Learned estimates of DFT results for materials that may not exist

formula  space group  functional  result
triclinic Pd3GaAs  P1, no. 1  ML-r²SCAN, from the Fermi surface  directionally averaged Drude plasma energy 3.42 eV
orthorhombic MnCu6Al5  Immm, no. 71  ML-r²SCAN  plasma frequency 5.43 eV
ZrCu4Ge2  P42/mnm  ML-r²SCAN  plasma frequency 3.85 eV
orthorhombic Sr2PdGa3  Pmm2, no. 25  ML-r²SCAN  plasma frequency 4.21 eV
orthorhombic Cu3Ag3Ga8  Immm, no. 71  ML-r²SCAN  plasma frequency 5.66 eV
rhombohedral HfNi2Ge  R-3m, no. 166  ML-r²SCAN  plasma frequency 4.13 eV
tetragonal TiMnGa2  P4/nmm, no. 129  ML-r²SCAN  plasma frequency 3.69 eV
monoclinic MoCaZn  P2_1/m, no. 11  ML-r²SCAN  plasma frequency 3.30 eV
hexagonal V2CSe  P6_3/mmc, no. 194  ML-r²SCAN  plasma frequency 2.91 eV
triclinic Y4Ga3P  P1, no. 1  ML-r²SCAN  plasma frequency 2.30 eV
RhPt2  Fm-3m  ML-r²SCAN, from the Fermi surface  directionally averaged Drude plasma energy 8.14 eV
orthorhombic ordered Hf0.75Zr0.25Cu  Pmm2, no. 25  ML-r²SCAN, from the Fermi surface  directionally averaged Drude plasma energy 3.04 eV
monoclinic TiRh5Pd6  Pm, no. 6  ML-r²SCAN  plasma frequency 3.96 eV
orthorhombic Ca2RhIr2  Immm, no. 71  ML-r²SCAN  plasma frequency 5.02 eV
orthorhombic Ag3SF6  Cmc2_1, no. 36  ML-r²SCAN+rVV10  plasma frequency 1.34 eV
Pd5Pt6Au  Immm  ML-r²SCAN  plasma frequency 5.38 eV
monoclinic Hf2Zr3Rh2  C2/m, no. 12  ML-r²SCAN  plasma frequency 3.05 eV
orthorhombic Zr3Rh4Si4  Immm, no. 71  ML-r²SCAN  plasma frequency 3.27 eV
tetragonal Zr12TaIn3  P4/mmm, no. 123  ML-r²SCAN  plasma frequency 2.66 eV
orthorhombic CaSc2Ge4  Immm, no. 71  ML-r²SCAN  plasma frequency 3.39 eV
NbMnAu  C2/c  ML-r²SCAN  plasma frequency 2.60 eV
tetragonal La3ThTe8S3  P-4m2, no. 115  ML-r²SCAN, from the Fermi surface  directionally averaged Drude plasma energy 5.73 eV
cubic EuS  Fm-3m, no. 225  ML-r²SCAN+rVV10  plasma frequency 1.22 eV
tetragonal ScZr2Mg3  P4/mmm, no. 123  ML-r²SCAN  plasma frequency 2.92 eV
orthorhombic ScPd4  Pnnm, no. 58  ML-r²SCAN  plasma frequency 4.11 eV
tetragonal SrMgPdGa2  P4/mmm, no. 123  ML-r²SCAN  plasma frequency 3.52 eV
tetragonal TaZn  P4/mmm, no. 123  ML-r²SCAN  plasma frequency 6.02 eV
La6RhZn2  P-62m  ML-r²SCAN  plasma frequency 2.34 eV
trigonal MnRh3Ga2  P-3m1, no. 164  ML-r²SCAN  plasma frequency 3.98 eV
rhombohedral CaCu4As2  R-3m, no. 166  ML-r²SCAN+rVV10, from the Fermi surface  directionally averaged Drude plasma energy 3.25 eV
Hf3V2Re6Ni6Mo3  P1  ML-r²SCAN  plasma frequency 2.26 eV
rhombohedral Cr9AsC3N2  R-3m, no. 166  ML-r²SCAN  plasma frequency 1.73 eV